1. Bi2Mg6NbNiO14 (P21), interstitial oxygen (O_i) diffusion, path: the easiest: ML-HSE06 on a learned potential's paths migration barrier 1.2 eV